Neither calculated nor measured, every value below is a machine-learned model's estimate of what the named method would find. Some random noise has been added.

System: a cluster of one C and three Sn substituted next to a vacancy in Ge; functional: estimated HSE06 hybrid DFT; cluster binding energy (isolated neutral vacancy and dopants minus the neutral cluster): about 1.6 eV.
Note that the estimated HSE06 hybrid DFT incremental binding energy (separate cluster and interstitial minus the combined complex, all neutral) for interstitial vanadium added to a cluster of two Se substituted next to a vacancy in diamond-cubic Ge is 2.43 eV.
The table lists the estimated HSE06 hybrid DFT total neutral-cluster binding energy for the As2C2V cluster in silicon-I as 4.52 eV.
For the binding energy for neutral pair from neutral constituents (energy released on pairing) of niobium in an interstitial position next to yttrium at a substitutional site in Ge, estimated HSE06 hybrid DFT yields 2.12 eV.
The estimated HSE06 hybrid DFT value of the association energy for neutral defects (isolated defects minus complex) for interstitial Mn next to interstitial Zr in diamond-cubic Ge (Fd-3m) is 2.2 eV.
[estimated HSE06 hybrid DFT] The E_b for neutral pair from neutral constituents (energy released on pairing) for interstitial O next to interstitial S in diamond-cubic Ge (Fd-3m) is 0.75 eV.
If you need the association energy (energy released on pairing) for neutral defects for Ga on Si's site next to interstitial Co in zinc-blende SiGe (F-43m, an ordered alloy), estimated HSE06 hybrid DFT gives 1.1 eV.
For a Taᵢ-As_Si pair in diamond cubic Si (#227), estimated HSE06 hybrid DFT gives the binding energy (positive if they attract) (between neutral defects) as 0.3 eV.
Entry for the Sn(Si)-Ru(i) associate in zinc-blende Si0.5Ge0.5 (ordered alloy phase): estimated HSE06 hybrid DFT binding energy Eb for neutral defects (positive means attraction) = about -0.1 eV.
If estimated HSE06 hybrid DFT is used for a Ga(Ge)-Ba(Ge) pair in zincblende Si0.5Ge0.5 (an ordered alloy), the resulting association energy for neutral defects (> 0 is attractive) is 0.9 eV.
